Approximate values: calculated results with some random noise added.

If approximate hybrid DFT (HSE06) is used for Sn on Hf's site next to W on Hf's site in monoclinic HfO2 (P21/c), the resulting metastable (-1/-2) charge transition level below the CBM is about 1.17 eV.
The approximate hybrid DFT (HSE06) pairing energy (positive if bound) for (Ga_As-Mg_Ga)⁺³ formed from Ga_As⁺¹ + Mg_Ga⁻¹ + 3 h⁺ for the complex formed by a Ga-on-As antisite and Mg substituting for Ga in gallium arsenide (GaAs) is about 1.4 eV.
Here the segregation energy from bulk In₀.₅Ga₀.₅P for Fe replacing Ga or In at the interface of In₀.₅Ga₀.₅P grown on GaAs(001) (1.56×10¹⁴ atoms/cm²) is given by approximate DFT (r2SCAN) as about 0.00 eV.
Modelling HfSeS on Mo0.5W0.5Se2 with approximate r2SCAN+rVV10 with HSE06 band edges, one finds that the conduction band offset E_c(top layer) − E_c(bottom layer) is about -1.38 eV.
For wide model 5 of the a-Ti₀.₅₀Si₀.₅₀/Si interface with As_Si in plane 4 (site 1, 4 Si in the first shell), the change in n-type Schottky barrier height expected from approximate r2SCAN (VASP, relaxed) is about -0.56 eV.
In approximate r2SCAN+rVV10 with HSE06 band edges, the hole Schottky barrier associated with a film of Cu₃Al(100) [Pmmn] on PbSe(111) [Fm3̄m] (remark: this method failed a lab check: a barrier's change between two metals on one substrate) is -0.6 eV.
In this work, the E_seg per defect for a (10-11) grain boundary in Ru with C in hole 3 and C for its tight atom at the approximate LDA (VASP, on a learned potential's structure) level is about -0.6 eV.
Entry for Vac_Ni-mediated Mg_Ni diffusion in nickel (Ni): approximate DFT (r2SCAN) E_a for diffusion = 2.5 eV.
In the approximate r2SCAN+rVV10 with HSE06 band edges description of 1L-LaOBr/1L-CdI₂, the conduction band offset E_c(top layer) − E_c(bottom layer) is about 1.12 eV.
Note on C on Si's site next to Hf on Si's site in β-Si3N4 (P63/m): (-2/-3) charge transition level above the VBM with approximate hybrid DFT (HSE06) is 5.00 eV.
With approximate HSE06 + SOC, the conduction band offset E_c(second layer) − E_c(first layer) for the InAlAs (In content 75%)/In₀.₄₃₇₅Al₀.₅₆₂₅As₀.₃₇₅Sb₀.₆₂₅ heterojunction on GaSb(001) is 1.03 eV.
